Estimates for ideal, clean interfaces

crystal	functional	remark	result
cubic Cu₃Au (111) grown on rhombohedral HgIn (11-20)	ML-r2SCAN+rVV10	-	separation work 1.8 J/m2
cubic Ti₃AlN (111) grown on hexagonal Zr (0001)	ML-r2SCAN+rVV10	-	separation work 4.43 J/m2
tetragonal MnPt (001) grown on rhombohedral NaRhO₂ (10-14)	ML-r2SCAN+rVV10	this method failed a lab check: work of separation	separation work 2.78 J/m2
Im-3m Na(110) on P21/m TaSe3(10-1)	ML-r2SCAN+rVV10	-	separation work 1.11 J/m2
cubic Mg₂GeO₄ (110) grown on cubic Cu₃TaTe₄ (110)	ML-r2SCAN+rVV10	-	separation work 1.02 J/m2
Fm-3m Au(100) on Fm-3m Ni(110)	ML-r2SCAN+rVV10	-	separation work 3.29 J/m2
tetragonal RuO₂ (100) grown on cubic InTe (111)	ML-r2SCAN+rVV10	-	separation work 1.47 J/m2
N-terminated TaN (10−12) (tungsten carbide structure)/Re (0001) interface	ML-r2SCAN+rVV10	this method has passed no lab check, and failed one on pairs that react	ideal work of separation (W_sep) 3.14 J/m2
cubic Li (110) grown on hexagonal BaAg₅ (10-10)	ML-r2SCAN+rVV10	-	separation work 1.58 J/m2
orthorhombic NbB (010) grown on orthorhombic Cs₂S₃ (110)	ML-r2SCAN+rVV10	this method failed a lab check: work of separation	separation work 1.51 J/m2
hexagonal NdGa₂ (10-11) grown on tetragonal BaSe₃ (100)	ML-r2SCAN+rVV10	this method failed a lab check: work of separation	separation work 2.01 J/m2
cubic PdCu₃ (100) grown on hexagonal YCuO₂ (10-10)	ML-r2SCAN+rVV10	this method failed a lab check: work of separation	separation work 1.39 J/m2
Rh(111) on La2SiO5(−101) (X1 oxyorthosilicate structure)	ML-r2SCAN+rVV10	this method failed a lab check: a work of adhesion's change between two substrates	ideal work of separation (W_sep) 1.4 J/m2
orthorhombic FeAl₆ (001) grown on tetragonal Bi₂O₂Se (101)	ML-r2SCAN+rVV10	this method failed a lab check: work of separation	separation work 1.73 J/m2
HfSi₂ (111) (C49 type)/Ni (111) interface	ML-r2SCAN+rVV10	this method has passed no lab check, and failed one on pairs that react	ideal work of separation (W_sep) 4.06 J/m2
hexagonal Nd (0001) grown on hexagonal Tl (0001)	ML-r2SCAN+rVV10	-	separation work 1.54 J/m2
ZrC (001) (rock salt type)/Be (0001) interface	ML-r2SCAN+rVV10	this method has passed no lab check, and failed one on pairs that react	ideal work of separation (W_sep) 2.3 J/m2
cubic Mo₃Al₂C (100) grown on cubic CaO (100)	ML-r2SCAN+rVV10	this method failed a lab check: work of separation	separation work 1.69 J/m2
Fm-3m TaC(100) on Fm-3m PbSe(111)	ML-r2SCAN+rVV10	this method failed a lab check: work of separation	separation work 0.65 J/m2
Fm-3m ThGe(100) on Cmcm CaAg(001)	ML-r2SCAN+rVV10	-	separation work 1.45 J/m2
P6/mmm HfB2(0001) on Pm-3m ScRh3(111)	ML-r2SCAN+rVV10	-	separation work 5.33 J/m2
monoclinic Nb₂Se₃ (10-1) grown on cubic RuGe (110)	ML-r2SCAN+rVV10	this method failed a lab check: work of separation	separation work 0.78 J/m2
cubic Co₂FeAl (100) grown on cubic Cr (110)	ML-r2SCAN+rVV10	-	separation work 4.48 J/m2
cubic RbI (100) grown on tetragonal ZnP₂ (001)	ML-r2SCAN+rVV10	-	separation work 0.47 J/m2
Pd(001) on NiGe(111) (MnP structure)	ML-r2SCAN+rVV10	this method has passed no lab check, and failed one on pairs that react	ideal work of separation (W_sep) 3.81 J/m2
cubic BAs (111)A grown on hexagonal CaIn₂P₂ (0001)	ML-r2SCAN+rVV10	-	separation work 1.4 J/m2
cubic PdSb₂ (100) grown on tetragonal V₃S (110)	ML-r2SCAN+rVV10	-	separation work 1.83 J/m2
R-3 Pd20Te7(11-20) on P-3m1 Co2AlSi2(0001)	ML-r2SCAN+rVV10	-	separation work 2.95 J/m2
TiSi₂ (001) (Cmcm) grown on cubic Ag (100)	ML-r2SCAN+rVV10	-	separation work 2.14 J/m2
Cmcm ScSi(010) on I4/m Zr5Te4(100)	ML-r2SCAN+rVV10	-	separation work 0.99 J/m2
Cmcm VB(001) on Pnma ZrPtGe(101)	ML-r2SCAN+rVV10	-	separation work 3.97 J/m2
cubic Co₂FeAl (110) grown on orthorhombic MoO₃ (100)	ML-r2SCAN+rVV10	this method failed a lab check: work of separation	separation work 1.51 J/m2